Crystal  Symmetry  Case  Functional  Formation energy [eV]
cobalt aluminum silicide (Co$_{2}$AlSi$_{2}$)  P3m1  neutral Si vacancy, Si-rich limit  ML-r2SCAN meta-GGA  1.88